Q: What does ML-r²SCAN give for amorphous Co66Hf25Nb9 (remark: a learned potential made the glass)?
A: The formation energy is -0.1 eV/atom.